Surrogate-model predictions

ML-DFT-HSE06 run on o-HfO2 [Pca21], Lu–Fe defect pair (Lu_{Hf}–Fe_{i}) finished: E_bind (positive = bound) for (Lu_{Hf}–Fe_{i})^{•} formed from Lu_{Hf}′ + Fe_{i}^{••} = 0.54 eV
surrogate DFT-r2SCAN run on 3C-SiC, diffusion of the Bi_{C}-Vac_{C} complex, -1 charge state finished: migration barrier = 5.41 eV
surrogate DFT-HSE06 run on low quartz (SiO2), Re–C defect pair (Re_{Si}–C_{i}) (remark: shallow levels aren't counted) finished: transition level ε(2+/+) measured down from the CBM = 6.42 eV
surrogate DFT-HSE06 run on β-Ga2O3 [C2/m], Mn–Mn defect pair (MnGa–MnGa) (remark: shallow levels aren't counted) finished: transition level ε(+/0) measured from the VBM = 1.6 eV
ML-predicted DFT-HSE06 run on wurtzite AlN, Mo–Zn defect pair (MoAl–ZnAl) (remark: shallow levels aren't counted) finished: transition level ε(+/0) measured from the VBM = 2.42 eV
estimated DFT-r2SCAN run on anatase TiO2, Au_{i} diffusion, +2 charge state finished: migration barrier = 1.33 eV
ML-predicted DFT-HSE06 run on monoclinic ZrO2 [P21/c], W on Zr's site next to interstitial Cu (remark: shallow levels aren't counted) finished: transition level ε(3+/2+) measured from the VBM = 2.77 eV
ML-predicted DFT-HSE06 run on zinc-blende GaAs, vacancy–Na defect pair (Vac_{As}–Na_{i}) (remark: shallow levels aren't counted) finished: transition level ε(2+/0) measured down from the CBM = 0.84 eV
surrogate DFT-HSE06 run on rhombohedral perovskite LaAlO3, In–Ti defect pair (InLa–TiAl) finished: E_bind (positive = bound) for (In_{La}–Ti_{Al})^{×} formed from In_{La}^{×} + Ti_{Al}^{×} = 0.15 eV
surrogate DFT-HSE06 run on Y3Al5O12 [Ia-3d], Cl migration by the vacancy mechanism, garnet, on O's site, paired with a vacancy of O, charge +3 finished: migration barrier = 1.8 eV
ML-DFT-r2SCAN run on orthorhombic YF3, Pt_{i} diffusion, +1 charge state finished: migration barrier = 1.48 eV
ML-DFT-HSE06 run on wurtzite GaN, Y–Be defect pair (Y_{Ga}–Be_{i}) finished: E_bind (positive = bound) for (Y_{Ga}–Be_{i})^{••} formed from Y_{Ga}^{×} + Be_{i}^{••} = 0.37 eV